Estimates, from a fitted model

For each compound: ML-estimated refractive index n; ML-estimated average atomic volume [Å³]
P2S2O: 2.12 21.8
TiMg3Ca6Si5O21: 1.69 12.64
HInS2: 2.26 20.6
W2PdO7: 2.32 13.12
VTlBr6: 2.65 30.7
Be0.6Zn0.4Se: 2.43 19.10
iron(III) selenate: 1.91 13.58
NH4VS3: 2.34 14.38
GaCdCaF7: 1.45 13.26
Ti0.98Ge0.02ZrF6.5: 1.44 16.78
strontium iron niobate: 2.26 12.49
rubidium manganese trichloride: 1.67 26.5
IrCuF6: 2.05 12.46
Te0.81Se0.19: 4.72 32.0
FeNaK3F6: 1.39 15.74
ClHgBr3H4N2: 1.89 18.11